Estimates, from a fitted model

# ML-estimated polycrystalline bulk modulus [GPa]; ML-estimated Debye characteristic temperature [K]
V3.88GaBi0.12S8 108 382
orthorhombic SrEuHf₂O₆ [Pnma] 157 432
Cs₂Mo₄O₁₃ (cesium tetramolybdate) 29.3 223
Ti4GaN3 222 699
YTa3O9 171 471
NaFeSn₂O₆ 167 518
Fe(BrO₃)₃ 33.0 266
Ho6Co2SiO13 158 421
Er₀.₉Pr₀.₁H₁.₉ 83 374
P₆H₁₃NO₄ 11.5 269
SrDy2NiS5 70 284
Sn(La₃Ni₄)₂ 69 207
K₀.₉₉₇Na₀.₀₀₃AlIrO₄ 79 335
Ru2C 309 477
SbSRu 129 420
PrPtSi 138 243